Output of a DFT surrogate for materials that may not exist:

Within ML-r²SCAN+rVV10, the (11-20) hexagonal PdAu2S3 surface (P6_3/mmc) is found to have a work function of 5.6 eV.
Within ML-r²SCAN+rVV10, the (01-15) surface of HfZrAsTe (R3m) is found to have a work function of 3.8 eV.